Crystal, Symmetry, Case, Method, Remark, Result
Mg2NbN3, Ccc2, (010) facet, ML-r2SCAN, -, E_vac − E_VBM 4.65 eV
P63mc InN(11-20)/I-42d CuBSe2(101) interface, -, -, ML-r2SCAN+rVV10, this method failed a lab check, work of separation per unit area 1.24 J/m^2
"BaGeO3/KTaO3 heterostructure, coherently strained to (001)-oriented SrTiO3", -, -, an ML model of a dielectric-dependent hybrid + spin-orbit coupling, this method failed a lab check, conduction band step from the first layer to the second layer 1.66 eV
tin zinc indium gallium oxide glass (Sn0.4Zn0.35In0.16Ga0.09O1.525), -, -, ML-r2SCAN+rVV10, a learned potential made the glass, modulus of elasticity 115 GPa
La6ZnAs2Se3, C2/m, -, ML-r2SCAN+rVV10, -, estimated VBM–CBM gap 0.00 eV
CoFeTe4, P2/m, -, ML-r2SCAN+rVV10, -, ωp 2.90 eV
amorphous Si16Sb5Se79, -, -, ML-r2SCAN+D3, a learned potential made the glass, estimated electronic gap not counting tail states 1.73 eV
"In0.0625Al0.6875Ga0.25N/In0.375Ga0.625N heterostructure, coherently strained to (0001)-oriented In0.375Ga0.625N", -, -, ML-HSE06 + spin-orbit coupling, this method failed a lab check, conduction band step from the first layer to the second layer -1.30 eV
cadmium telluride (CdTe), F-43m, tellurium-on-cadmium antisite defect, ML-r2SCAN with HSE06 band edges, further charges may be stable, acceptor ionization energy (0/1-) 1.31 eV
FePd3Cu2, P4/mmm, (110) facet, ML-RPBE, -, energy of hydrogen adsorption with the revised Perdew–Burke–Ernzerhof (RPBE) functional -0.30 eV
CsGa3SnP4, P3m1, temperature: 300, ML-r2SCAN+rVV10, -, "lattice contribution to the thermal conductivity at room temperature (directional average, single isotope per element, r2SCAN + BTE) 8.7 W/mK"
hexagonal tungsten bronze-type aluminum fluoride, -, substitutional chlorine impurity at the fluorine site, ML-r2SCAN with HSE06 band edges, further charges may be stable, ε(1+/0) − Ev 2.30 eV
monolayer ZrNCl on ZrSiSe, -, -, ML-r2SCAN+rVV10 with HSE06 band edges, this method failed a lab check, barrier height ΦBn 0.37 eV
LaMg2PN4, Pmn21, -, ML-r2SCAN, without LO-TO splitting, highest phonon wavenumber at q = 0 (without LO–TO splitting) 921 cm^-1
Ba3Sn2, P43212, substitutional carbon impurity at the tin site, ML-r2SCAN with HSE06 band edges, further charges may be stable, ε(1+/0) − Ev 0.36 eV
HfZrNb3CuS7, Ima2, -, ML-r2SCAN, -, ωp 1.34 eV
Mg2ScCoI2O12, P21/m, temperature: 300, ML-r2SCAN, -, "lattice contribution to the thermal conductivity at room temperature (directional average, single isotope per element, r2SCAN + BTE) 6.7 W/mK"
AuNiAs, P63mc, -, ML-HSE06, -, estimated VBM–CBM gap 0.00 eV
Na(110) on N-ended MoN(11−20) (δ-MoN structure), -, -, ML-r2SCAN+rVV10, this method failed a lab check, interface separation energy 1.15 J/m^2
La8Ge10Ti8O13, R-3m, -, ML-r2SCAN, -, bulk modulus 117 GPa
Rh with H in solid solution (850 K), -, -, ML-r2SCAN, -, free energy change per solute atom on segregation from the bulk to grain boundaries -0.36 eV
Ca2La2Al2BiRh4, C2/m, -, "ML-r2SCAN, quasi-harmonic to first order", -, r²SCAN orientation-averaged coefficient of linear thermal expansion at room temperature 11.9 ppm/°C
ML WS2/VN(100), -, -, ML-r2SCAN+rVV10, -, rigid work of separation 0.57 J/m^2
BaSiAs2, I-42d, (114) facet, ML-r2SCAN, -, E_vac − E_VBM 4.03 eV